Properties predicted by machine learning for materials that may not exist

- Ca3ZnIrO6 (R-3c): ML-DFT-r2SCAN Debye temperature θ<sub>D</sub> from the average phonon frequency 570 K
- cubic Fe<sub>12</sub>TaO<sub>20</sub> (I23): ML-DFT-r2SCAN Debye temperature θ<sub>D</sub> from the average phonon frequency 669 K
- Rb2Li4GeAs2WO13 (Pmn21): ML-DFT-r2SCAN Debye temperature θ<sub>D</sub> from the average phonon frequency 744 K
- AlPVF6 (P312): ML-r2SCAN+U Debye temperature θ<sub>D</sub> from the average phonon frequency 650 K